Approximate values from a learned model for materials that may not exist:

ML-r²SCAN gives a Fe<sub>3</sub>In/a-Al<sub>2</sub>O<sub>3</sub> gate stack (remark: a learned potential made the glass; this method failed a lab check) an effective work function of 4.27 eV. ML-r²SCAN predicts that largely disordered CaCd on amorphous HfO2 (remark: a learned potential made the glass; this method failed a lab check) has an effective work function of 3.31 eV. ML-r²SCAN predicts that a crystalline Nb<sub>3</sub>Mo/a-ZrO<sub>2</sub> gate stack, with 7 interfacial O atoms per nm² (remark: a learned potential made the glass; this method failed a lab check) has an effective work function of 4.00 eV. ML-r²SCAN predicts that crystalline CuIr on amorphous HfO2 with 2 O/nm² between them (remark: a learned potential made the glass; this method failed a lab check) has an effective work function of 5.24 eV.